Estimates for ideal, clean interfaces

ML-predicted r2SCAN+rVV10 predicts that BiCuS₂(001) covered by BaZrN₂(001) has a work of separation of 0.77 J/m².

ML-predicted r2SCAN+rVV10 predicts that PtGeSe(010) covered by LaS(100) (remark: this method failed a lab check: work of separation) has a work of separation of 1.81 J/m².

ML-predicted r2SCAN+rVV10 gives R-3c InF3(0001) on I-42d SiO2(101) a work of separation of 1.92 J/m².

ML-predicted r2SCAN+rVV10 predicts that Pb(111) on Zr-ended CaZrO3(010) (orthorhombic perovskite structure) (remark: this method failed a lab check: a work of adhesion's change between two substrates) has a work of separation of 0.58 J/m².

ML-predicted r2SCAN+rVV10 predicts that RbH(110) covered by Nb₂GaC(0001) (remark: this method failed a lab check: work of separation) has a work of separation of 1.09 J/m².

ML-predicted r2SCAN+rVV10 predicts that CuPd(110) on Si3N4(10−10) (β-silicon nitride structure) (remark: this method failed its lab check) has a work of separation of 2.31 J/m².

ML-predicted r2SCAN+rVV10 predicts that TiIr₃(111) covered by PdCoO₂(0001) has a work of separation of 5.65 J/m².

ML-predicted r2SCAN+rVV10 predicts that tetragonal MoO₂(100) covered by Y₃Ge₄(001) has a work of separation of 1.8 J/m².